Estimates for ideal, clean interfaces

| formula | theory | remark | work of separation W_sep [J m-2] |
|---|---|---|---|
| In(101) on AlF3(11−20) (rhombohedral trifluoride structure) | ML-r2SCAN+rVV10 | this method failed a lab check: a work of adhesion's change between two substrates | 0.2 |
| WSi2(110)/VB(001) interface | ML-r2SCAN+rVV10 | - | 4.9 |
| Cd(10-10)/Y3Ge5(011) interface | ML-r2SCAN+rVV10 | - | 1.4 |
| Ir2P(100)/RhTe(10-11) interface | ML-r2SCAN+rVV10 | - | 3.2 |
| R-3m Sb2Te2Se(0001) on P21/m V2O5(001) | ML-r2SCAN+rVV10 | - | 0.3 |
| Sc(0001) on HfGeO4(112) | ML-r2SCAN+rVV10 | this method failed a lab check: a work of adhesion's change between two substrates | 3.5 |
| Nb4N5(100)/Ni(110) interface | ML-r2SCAN+rVV10 | - | 2.9 |
| TmAu(110)/LaNi2(100) interface | ML-r2SCAN+rVV10 | - | 2.5 |
| Pnma Sb2Se3(101) on Amm2 BaTiO3(010) | ML-r2SCAN+rVV10 | - | 0.5 |
| V5Si3(110)/LaZn5(11-21) interface | ML-r2SCAN+rVV10 | - | 3.2 |
| PrMg(110)/FePd(001) interface | ML-r2SCAN+rVV10 | - | 2.9 |
| Sn(100)/CuInTe2(103) interface | ML-r2SCAN+rVV10 | this method failed a lab check: work of separation | 0.7 |
| P63/m LaBr3(11-20) on F-43m AlP(110) | ML-r2SCAN+rVV10 | - | 0.4 |
| NiSi2(111)/SrHg(100) interface | ML-r2SCAN+rVV10 | - | 2.2 |
| TbHg(110)/K2HgO2(001) interface | ML-r2SCAN+rVV10 | this method failed a lab check: work of separation | 1.6 |
| Co2MnAl(110)/Bi2Al4O9(010) interface | ML-r2SCAN+rVV10 | this method failed a lab check: work of separation | 1.2 |
| AlP(111)A/cubic C(111) interface | ML-r2SCAN+rVV10 | - | 3.2 |
| ScSe(100)/hexagonal La(0001) interface | ML-r2SCAN+rVV10 | - | 1.4 |
| HfRu(110)/Mo2N(100) interface | ML-r2SCAN+rVV10 | - | 3.8 |
| Ti2GaN(0001)/Ti3AlC2(0001) interface | ML-r2SCAN+rVV10 | - | 4.9 |
| Y(0001) on ThO2(111) | ML-r2SCAN+rVV10 | this method failed a lab check: a work of adhesion's change between two substrates | 1.4 |
| C2/m TaTe2(20-1) on P6/mmm SrPd5(0001) | ML-r2SCAN+rVV10 | - | 1.7 |
| TaNi2(112)/MgV2O6(001) interface | ML-r2SCAN+rVV10 | this method failed a lab check: work of separation | 2.6 |
| P6/mmm MgB2(10-10) on Pm-3m ZrRh3(110) | ML-r2SCAN+rVV10 | - | 5.3 |